These calculated values have been blurred a little, so none is exact

{"compound": "alpha-quartz SiO2", "space_group": "P3221", "system": "Ga on Si's site next to interstitial Li", "method": "approximate HSE06", "remark": "Ga_Si–Li_i can rearrange into a lower defect", "charge-state transition level (+/0) referenced to the VBM [eV]": 0.53}
{"compound": "4H-SiC", "space_group": "P63mc", "system": "nitrogen substitutional on carbon next to a phosphorus substitutional on silicon", "method": "approximate HSE06", "charge-state transition level (2+/0) under the CBM [eV]": 0.95}
{"compound": "diamond cubic Si", "space_group": "Fd-3m", "system": "substitutional carbon next to substitutional phosphorus", "method": "approximate HSE06", "binding energy of the complex (positive if bound) for Fermi energy at the conduction band edge [eV]": 0.64}
{"compound": "rutile GeO2", "space_group": "P42/mnm", "system": "platinum diffusing interstitially, q = +2", "method": "approximate r2SCAN", "migration barrier Em in the [0 0 1] direction [eV]": 1.4}